Output of a DFT surrogate for materials that may not exist:

## Ba2AuSb in Fm-3m
ML-r2SCAN and r2SCAN+rVV10 results
total (electronic + ionic) dielectric constant: 27.0

## Ba3CoO5 in I4/mcm, No. 140
ML-r2SCAN+U results
remark: without LO-TO splitting
highest phonon wavenumber at q = 0 (without LO–TO splitting): 702 cm⁻¹

## bcc Na(100) on cubic LaRh2(111)
ML-r2SCAN+rVV10 results
remark: this method failed a lab check
interface separation energy: 1.16 J/m2

## CsAcNb2O7 in P4/mmm
ML-r²SCAN results
isotopically pure average lattice thermal conductivity at 300 K (r2SCAN, BTE): 2.95 W m-1 K-1

## rhombohedral RbHoS2(0001)/orthorhombic ThSe2(100)
ML-r2SCAN+rVV10 with HSE06 band edges results
remark: 4f levels left out
VBO (RbHoS2 − ThSe2): 1.03 eV

## Ca2ZrSnSi2O10 in P21/c, No. 14
ML-HSE06 results
remark: without LO-TO splitting
highest phonon wavenumber at q = 0 (without LO–TO splitting): 1015 cm⁻¹

## SnSe(111) [Cmcm]/wurtz-stannite Cu2MgSiS4(010)
ML-r2SCAN+rVV10 with HSE06 band edges results
VBO (SnSe − Cu2MgSiS4): 1.18 eV

## amorphous magnesium yttrium silicon oxynitride (Mg0.36Y0.34Si0.3O0.912N0.372)
ML-r2SCAN with HSE06's shift results
remark: a learned potential made the glass; this method failed a lab check
estimated Tauc optical gap: 4.30 eV

## Nd2CoTiO6 in P21/c
ML-r2SCAN+U results
remark: without LO-TO splitting
highest phonon wavenumber at q = 0 (without LO–TO splitting): 689 cm⁻¹

## amorphous germanium oxynitride (GeO1.405N0.396)
ML-r2SCAN with HSE06's shift results
remark: a learned potential made the glass; this method failed a lab check
estimated Tauc optical gap: 3.73 eV

## Ge3Ga13 in P1, No. 1, neutral gallium monovacancy (V(Ga)), Ga-rich chemical potentials
ML-r²SCAN results
ΔEf: 0.43 eV

## amorphous Ga0.76Sn0.24Ox
ML-r2SCAN+rVV10 results
remark: a learned potential made the glass
formation energy: -1.92 eV/atom